Machine-learning estimates, not calculations

monoclinic HfO2 [P21/c], Mn interstitial defect neighboring a Ba dopant on a Hf site by estimated HSE (remark: shallow levels aren't counted) -> (2−/3−) triple acceptor level below the conduction band 0.78 eV
wurtzite GaN [P63mc], P on Ga's site next to S on N's site by estimated HSE (remark: shallow levels aren't counted) -> (3+/+) transition level below the conduction band 1.29 eV
InGaZnO4 [P2/m], Zn self-interstitial neighboring a missing Ga atom, ordered alloy phase by ML-estimated HSE (remark: shallow levels aren't counted) -> (3+/2+) triple donor level below the conduction band 2.86 eV
alpha-quartz SiO2, Re dopant on a Si site neighboring a Ge dopant on a Si site by surrogate HSE (remark: shallow levels aren't counted) -> (−/2−) double acceptor level below the conduction band 0.1 eV
bixbyite In2O3, F interstitial defect neighboring a Ca dopant on an In site by estimated HSE (remark: shallow levels aren't counted) -> (0/−) acceptor level below the conduction band 1.7 eV
alpha-Al2O3 [R-3c], Hf dopant on an Al site neighboring a B dopant on an Al site by ML-predicted HSE (remark: shallow levels aren't counted) -> (2+/+) double donor level below the conduction band 7.63 eV
c-Si, substitutional Pt impurity neighboring a substitutional Ca impurity by estimated HSE (remark: shallow levels aren't counted) -> (+/0) donor level below the conduction band 0.96 eV